Neural-network predictions for real and hypothetical materials (not first-principles results):

Crystal, Symmetry, Theory, Remark, Result
Au₃Pd₂Mg₃, "Cmcm, orthorhombic", ML-DFT-PBEsol, -, E 100 GPa
melt-quenched amorphous Ti-Ga-Sn-O (cation ratio Ti:Ga:Sn = 41:31:28), -, ML-r²SCAN+rVV10, a learned potential made the glass, average nearest-neighbor bond length 1.97 Å
CuPdCo, "P4/nmm, tetragonal", ML-DFT-r2SCAN, -, magnetic moment per atom 0.67 μB/atom
AlZn₂Y, "Fm3̄m, cubic", ML-DFT-r2SCAN, -, reflectivity (450 nm) 64 %